Estimates, from a fitted model

Columns: ML-estimated elastic constant C13 [GPa]; ML-estimated Debye temperature Θ_D [K]; ML-estimated volume per atom [Å³]
Li0.04Sb0.96: 24 200 30
B2Rh: 190 590 8.9
Gd0.1Ti0.9 [#194]: 61 350 18.8
HoMn3B4O12: 100 550 9.9
H1.4S0.6: 3.4 200 15.1
Sc2Sr: 19 240 33
NaRbSO4: 22 340 14.9
MnC0.96O0.04N3: 54 420 12.2
Mg0.97Mn0.03O2H2: 9 570 8.2
Mn3Ta2: 59 360 13.8
Rh5Si3: 180 380 13.1
F: 2.7 160 15.2
Mo5P3: 180 460 14.2
Cd2Mn [#194]: 42 230 19.3
Ni2YCAg2: 90 280 14.7
ZrMn0.002Fe0.998O3: 120 490 11.4